Estimated by a model fitted to DFT

{"formula": "film of tetragonal Mo₂B (001) on tetragonal SmSF (001)", "xc": "ML-predicted r2SCAN+rVV10", "remark": "this method failed a lab check: work of separation", "work of separation W_sep [J/m2]": 2.57}
{"formula": "film of cubic SrF₂ (110) on cubic BaO (100)", "xc": "ML-predicted r2SCAN+rVV10", "work of separation W_sep [J/m2]": 0.83}
{"formula": "film of cubic ScS (100) on pyrite-type RuSe₂ (100)", "xc": "ML-predicted r2SCAN+rVV10", "remark": "this method failed a lab check: work of separation", "work of separation W_sep [J/m2]": 1.29}
{"formula": "film of monoclinic MoO₂ (100) on hexagonal Hf₃Al₃C₅ (0001)", "xc": "ML-predicted r2SCAN+rVV10", "work of separation W_sep [J/m2]": 2.93}
{"formula": "film of fcc Pb (100) on orthorhombic Cr₃C₂ (001)", "xc": "ML-predicted r2SCAN+rVV10", "work of separation W_sep [J/m2]": 2.12}
{"formula": "film of monoclinic NbTe₂ (201̄) on cubic ZrIr₃ (111)", "xc": "ML-predicted r2SCAN+rVV10", "work of separation W_sep [J/m2]": 1.89}
{"formula": "film of tetragonal FeNi (101) on zinc-blende ZnTe (111)B", "xc": "ML-predicted r2SCAN+rVV10", "remark": "this method failed a lab check: work of separation", "work of separation W_sep [J/m2]": 1.48}
{"formula": "film of orthorhombic ScAlO₃ (110) on SiO₂ (101) [P4₁2₁2]", "xc": "ML-predicted r2SCAN+rVV10", "work of separation W_sep [J/m2]": 3.34}
{"formula": "Fe(110) on N-ended MoN(11−20) (δ-MoN structure)", "xc": "ML-predicted r2SCAN+rVV10", "remark": "this method has passed no lab check, and failed one on pairs that react", "work of separation W_sep [J/m2]": 2.64}
{"formula": "film of rock-salt TbTe (100) on orthorhombic YSi (001)", "xc": "ML-predicted r2SCAN+rVV10", "work of separation W_sep [J/m2]": 1}
{"formula": "Cmcm HfGe2(010) on Pm-3m SrMg(100)", "xc": "ML-predicted r2SCAN+rVV10", "work of separation W_sep [J/m2]": 2.02}
{"formula": "film of hexagonal Be (0001) on cubic SnF₃ (100)", "xc": "ML-predicted r2SCAN+rVV10", "remark": "this method failed a lab check: work of separation", "work of separation W_sep [J/m2]": 0.64}
{"formula": "film of TiSi₂ (010) [Fddd] on trigonal BaMg₂Bi₂ (0001)", "xc": "ML-predicted r2SCAN+rVV10", "remark": "this method failed a lab check: work of separation", "work of separation W_sep [J/m2]": 1.57}
{"formula": "Al(111) on SiO2(001) (α-cristobalite structure)", "xc": "ML-predicted r2SCAN+rVV10", "remark": "this method failed a lab check: a work of adhesion's change between two substrates", "work of separation W_sep [J/m2]": 1.75}
{"formula": "film of pyrochlore Bi₂Ir₂O₇ (100) on C49 ZrSi₂ (001)", "xc": "ML-predicted r2SCAN+rVV10", "work of separation W_sep [J/m2]": 2.88}
{"formula": "film of TiSi₂ (001) [Cmcm] on orthorhombic IrGe (001)", "xc": "ML-predicted r2SCAN+rVV10", "work of separation W_sep [J/m2]": 2.81}
{"formula": "film of cubic YZn (100) on A15 Nb₃Au (110)", "xc": "ML-predicted r2SCAN+rVV10", "work of separation W_sep [J/m2]": 3.57}
{"formula": "film of hexagonal Pd₂Si (101̄0) on hexagonal LaCu₂ (101̄1)", "xc": "ML-predicted r2SCAN+rVV10", "work of separation W_sep [J/m2]": 2.67}
{"formula": "film of rock-salt InTe (100) on orthorhombic PtGeSe (010)", "xc": "ML-predicted r2SCAN+rVV10", "remark": "this method failed a lab check: work of separation", "work of separation W_sep [J/m2]": 0.74}
{"formula": "Pnnm Zr2Se(010) on P6/mmm LaGa2(0001)", "xc": "ML-predicted r2SCAN+rVV10", "work of separation W_sep [J/m2]": 2.48}
{"formula": "film of tetragonal PaAs₂ (001) on half-Heusler ZrCoBi (100)", "xc": "ML-predicted r2SCAN+rVV10", "remark": "this method failed a lab check: work of separation", "work of separation W_sep [J/m2]": 1.96}
{"formula": "film of orthorhombic V₃B₄ (001) on cubic TbHg (110)", "xc": "ML-predicted r2SCAN+rVV10", "work of separation W_sep [J/m2]": 3.23}
{"formula": "film of rock-salt LaBi (100) on rhombohedral BaSnF₆ (011̄2)", "xc": "ML-predicted r2SCAN+rVV10", "remark": "this method failed a lab check: work of separation", "work of separation W_sep [J/m2]": 0.84}
{"formula": "film of B2 VTc (111) on hexagonal V₂AlC (0001)", "xc": "ML-predicted r2SCAN+rVV10", "work of separation W_sep [J/m2]": 4.99}
{"formula": "film of orthorhombic TlI (010) on trirutile MgSb₂O₆ (101)", "xc": "ML-predicted r2SCAN+rVV10", "work of separation W_sep [J/m2]": 0.51}
{"formula": "P4/mmm TiAl(110) on P4/mbm Ta3B2(100)", "xc": "ML-predicted r2SCAN+rVV10", "work of separation W_sep [J/m2]": 4.03}
{"formula": "film of tetragonal Ta₂Ni (211) on CsCl-type HoHg (110)", "xc": "ML-predicted r2SCAN+rVV10", "work of separation W_sep [J/m2]": 3.15}
{"formula": "film of tetragonal NbAs (101) on cubic PbTe (110)", "xc": "ML-predicted r2SCAN+rVV10", "remark": "this method failed a lab check: work of separation", "work of separation W_sep [J/m2]": 1.09}
{"formula": "film of AlB2-type YSi₂ (101̄1) on orthorhombic Ir₃Si₄ (100)", "xc": "ML-predicted r2SCAN+rVV10", "work of separation W_sep [J/m2]": 2.28}
{"formula": "I-42d AgGaTe2(101) on Fm-3m Xe(111)", "xc": "ML-predicted r2SCAN+rVV10", "work of separation W_sep [J/m2]": 0.16}
{"formula": "film of monoclinic ScNbO₄ (110) on trigonal Mg₃Nb₆O₁₁ (112̄0)", "xc": "ML-predicted r2SCAN+rVV10", "work of separation W_sep [J/m2]": 1.57}
{"formula": "Pnma MoGe2(001) on Pm-3m TbZn(110)", "xc": "ML-predicted r2SCAN+rVV10", "work of separation W_sep [J/m2]": 3.03}